Ba4Mg4Fe3H22 [P-43m] by ML-DFT-r2SCAN → hole mass 24.2 m_e
Y3Cu3Ga8 [C2/m, #12], (20-1)-oriented surface by ML-DFT-r2SCAN → surface energy 1.18 J/m²
Ba2MnAlN3 [P1, #1], (100)-oriented surface by ML-DFT-r2SCAN → ionization energy 1.69 eV
chalcopyrite MgSnP2, phosphorus monovacancy (VP) by ML-DFT-HSE06 (remark: further charges may be stable) → transition level above valence band (0/-1) 1.21 eV
HgZn2Te3 [Pnma] by ML-HSEsol (remark: without LO-TO splitting) → highest zone-center phonon 197 cm⁻¹
amorphous Zr68Si32 oxynitride with 21% N by ML-DFT-r2SCAN (remark: a learned potential made the glass) → static dielectric constant 18.1
RhSbSe [P213, #198], (100)-oriented surface by ML-r2SCAN+rVV10 → surface energy 1.24 J/m²
Sm6Co2Ga [Immm, #71] by ML-DFT-PBEsol → phonon-limited resistivity at 300 K 200 μΩ cm
KCu32Ag6 [P-3m1, #164], (01-11)-oriented surface by ML-RPBE → adsorption energy of H by RPBE -0.19 eV
Zn3Se2S [Cc, #9] by ML-DFT-r2SCAN → mean lattice thermal conductivity with one isotope of each element at 300 K by the Boltzmann equation in r2SCAN 15.6 W/(m K)
CsIn3O6 [P-4, #81] by ML-DFT-r2SCAN → bulk modulus 61 GPa
KLa3Sc2Ru4Ca4O5 [P4/mmm, #123] by ML-DFT-r2SCAN → formation energy -1.82 eV per atom
Cu3GaSnS5 [P1], (100) surface by ML-DFT-r2SCAN → surface energy 0.48 J/m²
Li3Y3ZrS8 [R-3m, #166] by ML-DFT-r2SCAN → hole mass 1.02 m_e
Ti2VN3 [Immm, #71], (011)-oriented surface by ML-RPBE → adsorption energy of H by RPBE -0.22 eV
Zn2C2O [R-3m, #166] by ML-DFT-r2SCAN → estimated band gap 0.76 eV
BaSrCaCd [R-3m, #166] by ML-DFT-r2SCAN → plasma frequency 2.12 eV
ZnS2O7 [P21/c, #14] by ML-r2SCAN+U → electron effective mass 0.58 electron masses
ScCo2As2 [P4/nmm] by ML-DFT-r2SCAN → formation energy -0.58 eV per atom
MgRh on AlN(10-10) by ML-DFT-r2SCAN → interface energy 2.04 J/m²
In [I4/mmm, #139], single manganese impurity atom by ML-DFT-r2SCAN → heat of solution from its element 0.41 eV
β-Al0.25In0.5Ga1.25O3/β-(AlxIn1−x)2O3 (x = 0.75) heterojunction (substrate: β-Al0.75Ga1.25O3(001)) by an ML model of a dielectric-dependent hybrid+SOC (remark: this method failed a lab check) → electron barrier from the first layer into the second 1.04 eV
SiAs2S5 [P21/c], As and S on each other's sites, charge: 0 by ML-r2SCAN+rVV10 → energy to exchange two nearby atoms 2.13 eV
Cu [Fm-3m], dilute La solute by ML-DFT-r2SCAN → heat of solution from its element 2.32 eV